These calculated values have been blurred a little, so none is exact

formula, symmetry, case, method, remark, result
Cu2O, Pn-3m, Mg on Cu's site next to N on O's site, approximate HSE06, Mg_Cu–N_O(+1) has rearranged away from the named sites; Mg_Cu–N_O(0) has rearranged away from the named sites, (+/0) donor level above the valence band 0.29 eV
4H-silicon carbide, No. 186, titanium–chlorine defect pair (TiSi–ClC), approximate HSE06, -, (3+/2+) triple donor level above the valence band 1.04 eV
B4 zinc oxide, -, sulfur–copper defect pair (SO–CuZn), approximate HSE06, Cu_Zn–S_O(+4) may not be converged; Cu_Zn–S_O can rearrange into a lower defect, (4+/2+) transition level above the valence band -0.23 eV
alpha-quartz SiO2, P3221, C on O's site next to Hf on Si's site, approximate HSE06, C_O–Hf_Si(+3) has rearranged away from the named sites; C_O–Hf_Si(+3) may not be converged; C_O–Hf_Si(+2) may not be converged; the host may rearrange around C_O–Hf_Si(+2); the host may rearrange around C_O–Hf_Si(+3), (3+/2+) triple donor level above the valence band 1.31 eV
periclase (magnesium oxide), -, titanium–gallium defect pair (TiMg–GaMg), approximate HSE06, -, (3+/2+) triple donor level above the valence band 2.27 eV
baddeleyite-type hafnia, -, sulfur atom occupying an oxygen lattice site (SO), approximate HSE06, -, (4+/2+) transition level above the valence band 1 eV
α-aluminum oxide, -, oxygen–aluminum divacancy (VO–VAl), approximate HSE06, -, (-/2-) double acceptor level above the valence band 5.54 eV
cubic yttria, No. 206, calcium–aluminum defect pair (CaY–AlY), approximate HSE06, the host may rearrange around Al_Y–Ca_Y(+1), (+/0) donor level above the valence band 0.93 eV
alpha-quartz germania, No. 152, nitrogen–aluminum defect pair (NO–AlGe), approximate HSE06, -, (-/2-) double acceptor level above the valence band 4.15 eV
HZO, No. 7, "hafnium vacancy (VHf), alloy in an ordered configuration", approximate HSE06, the host may rearrange around v_Hf(-1); v_Hf can rearrange into a lower defect, (-/2-) double acceptor level above the valence band 2.21 eV
zinc blende gallium arsenide, -, hydrogen in an interstitial position (Hᵢ), approximate HSE06, -, (+/-) transition level above the valence band 0.41 eV
HfSiO4, I41/amd, vacancy of O next to interstitial H, approximate HSE06, -, (2-/3-) triple acceptor level above the valence band 6.68 eV
diamond cubic Si, Fd-3m, B on Si's site next to interstitial Ni, approximate HSE06, -, (0/-) acceptor level above the valence band 0.05 eV
rhombohedral LAO, No. 167, hydrogen–vacancy defect pair (Hᵢ–V_Al), approximate HSE06, at or just beyond a band edge in HSE06, (2-/4-) transition level above the valence band 5.68 eV
hexagonal lanthana, -, aluminum–aluminum defect pair (AlLa–AlLa), approximate HSE06, some electrons of Al_La–Al_La(-2) may be the host's own, (0/2-) transition level above the valence band 4.99 eV
zircon-type ZrSiO₄, -, nitrogen–lanthanum defect pair (NO–LaZr), approximate HSE06, La_Zr–N_O(+3) may not be converged; the host may rearrange around La_Zr–N_O(+3), (3+/+) transition level above the valence band 1.63 eV